Compound; Method; Remark; Conduction band discontinuity ΔEc (positive if higher in the second layer) [eV]
Al0.25Ga0.75P0.1875Sb0.8125/Ga0.625In0.375Sb, (001) orientation, at the in-plane lattice constant of Al0.8125Ga0.1875Sb; ML-HSE06 + spin-orbit coupling; this method failed a lab check; -0.16
Ga0.75Al0.25N/In0.1875Al0.5625Ga0.25N, (0001) orientation, at the in-plane lattice constant of GaN; ML-HSE06 + spin-orbit coupling; this method failed a lab check; -0.20
Ge/Sn0.03125Ge0.96875, (001) orientation, at the in-plane lattice constant of Si; ML-HSE06 + spin-orbit coupling; this method failed a lab check; -0.05
In0.625Al0.25Ga0.125As/In0.0625Al0.3125Ga0.625P, (001) orientation, at the in-plane lattice constant of InP; ML-HSE06 + spin-orbit coupling; this method failed a lab check; 0.24